Predictions of a model fitted to DFT for materials that may not exist (not first-principles results)

| compound | space group | functional | spin-orbit-induced spin splitting in the conduction band [meV] |
|---|---|---|---|
| MgLa2ZrO6 | R3 | ML-r2SCAN + SOC | 3 |
| orthorhombic Ag2BO3H | Pnma | ML-r2SCAN + SOC | 0 |
| tetragonal ReY2O5 | I4/m | ML-r2SCAN + SOC | 0 |
| monoclinic Sn2MgSe4 | C2 | ML-r2SCAN + SOC | 1 |
| trigonal CeK2Cl6 | P-3m1 | ML-r2SCAN + SOC | 0 |
| tetragonal Tl2GeI2Cl2 | I4/mmm | ML-r2SCAN + SOC | 0 |
| rhombohedral LuY3Li4S8 | R-3m | ML-r2SCAN + SOC | 0 |
| orthorhombic MgSi2O2N2 | Pbcn | ML-r2SCAN + SOC | 0 |
| triclinic In2BeSiS4 | P-1 | ML-r2SCAN + SOC | 0 |
| rhombohedral ZnBiBaF7 | R-3m | ML-r2SCAN + SOC | 0 |
| Sb20H14Br2 | P21/c | ML-r2SCAN + SOC | 0 |
| cubic VLi3S4 | P-43m | ML-r2SCAN + SOC | 0 |
| monoclinic CaAsP | Cc | ML-r2SCAN + SOC | 4 |
| rhombohedral Tl2AgAsCl6 | R-3 | ML-r2SCAN + SOC | 0 |
| tetragonal Pb3O4 | P4_2/mbc | ML-r2SCAN + SOC | 0 |
| monoclinic Ba6P2S3 | C2/m | ML-r2SCAN + SOC | 0 |
| monoclinic Hg2Cd3Tl4Li4S10 | Cc | ML-r2SCAN + SOC | 15 |
| NaSr4(BO3)3 | Ama2 | ML-r2SCAN + SOC | 0 |
| trigonal W2MoTlAlO11 | P-3m1 | ML-r2SCAN + SOC | 0 |
| orthorhombic CaKPO4 | Cmcm | ML-r2SCAN + SOC | 0 |
| trigonal ordered CsKHgAs0.5P2.5 | P-3m1 | ML-r2SCAN + SOC | 0 |
| orthorhombic CoLuO3 | Pnma | ML-r2SCAN + SOC | 0 |
| orthorhombic MgBaO2 | Pnma | ML-r2SCAN + SOC | 0 |
| tetragonal ZnRb2P2O7 | P4_2/mnm | ML-r2SCAN + SOC | 0 |
| rhombohedral BaGeF6 | R-3 | ML-r2SCAN + SOC | 0 |
| monoclinic K2Rb2Sb2O5 | C2/c | ML-r2SCAN + SOC | 0 |
| Al6ZnIn4As12 | C2 | ML-r2SCAN + SOC | 0 |
| Na2Nb2V6O15 | R3m | ML-r2SCAN + SOC | 0 |
| tetragonal ordered CdGe0.5Si0.5As2 | I-4 | ML-r2SCAN + SOC | 0 |
| orthorhombic Au4K2S3 | Pmmn | ML-r2SCAN + SOC | 0 |
| triclinic Ag2Y3NaSe6 | P-1 | ML-r2SCAN + SOC | 0 |
| tetragonal HfAg4S4 | I-42m | ML-r2SCAN + SOC | 0 |